Estimated by a model fitted to DFT

formula; symmetry; case; method; remark; result
monoclinic ZrO2; P21/c; B on Zr's site next to La on Zr's site; surrogate hybrid DFT (HSE06); shallow levels aren't counted; transition level above valence band (+2/+1) 0.17 eV
4H-SiC; -; chlorine–titanium defect pair (Cl_C–Ti_Si); surrogate hybrid DFT (HSE06); shallow levels aren't counted; transition level above valence band (+2/+1) 2.09 eV
ordered Hf0.5Zr0.5O2; Pc; arsenic–vacancy defect pair (As_Zr–Vac_Zr), modeled as an ordered alloy; ML-hybrid DFT (HSE06); shallow levels aren't counted; transition level above valence band (-1/-3) 1.74 eV
rutile SnO2; -; scandium–zirconium defect pair (Sc_Sn–Zr_Sn); surrogate hybrid DFT (HSE06); shallow levels aren't counted; transition level above valence band (+1/0) 0.46 eV
monoclinic HfO2; P2_1/c; carbon–copper defect pair (C_Hf–Cu_i); ML-hybrid DFT (HSE06); shallow levels aren't counted; transition level above valence band (+3/+2) 0.62 eV
A-type La2O3; -; fluorine–manganese defect pair (F_i–Mn_i); ML-predicted hybrid DFT (HSE06); shallow levels aren't counted; transition level below conduction band (+2/+1) 3.05 eV
bixbyite In2O3; Ia-3; F on O's site next to Sc on In's site; ML-estimated hybrid DFT (HSE06); -; binding energy (positive if they attract) (F_O(+1) + Sc_In(0) → F_O–Sc_In(+1)) 0.12 eV
sinoite (Si2N2O); -; potassium–phosphorus defect pair (K_Si–P_Si); ML-hybrid DFT (HSE06); shallow levels aren't counted; transition level above valence band (+1/0) 0.94 eV
MgO; Fm-3m; arsenic–hydrogen defect pair (As_Mg–H_i); estimated hybrid DFT (HSE06); -; binding energy (positive if they attract) (As_Mg(0) + H_i(-1) → As_Mg–H_i(-1)) 1.96 eV
NiSi; Pnma; Sc migration by the vacancy mechanism, orthorhombic, on Si's site, paired with a vacancy of Si; ML-estimated DFT (r2SCAN); -; migration barrier 1.91 eV
wurtzite GaN; -; yttrium–zinc defect pair (Y_Ga–Zn_Ga); ML-estimated hybrid DFT (HSE06); shallow levels aren't counted; transition level above valence band (0/-1) 0.4 eV
BN; F-43m; Au migration by the interstitial mechanism, zinc-blende, charge -1; ML-estimated DFT (r2SCAN); -; migration barrier 3.02 eV